Estimated by a model fitted to DFT

ML-r2SCAN+rVV10 run on Pt (111) on Hf-ended SrHfO3 (010) (orthorhombic perovskite type) (remark: this method failed a lab check: a work of adhesion's change between two substrates) finished: W_sep = 1.53 J m-2
ML-r2SCAN+rVV10 run on hexagonal MgB2 (10-11) on a monoclinic ZrS3 (001) substrate (remark: this method failed a lab check: work of separation) finished: W_sep = 1.02 J m-2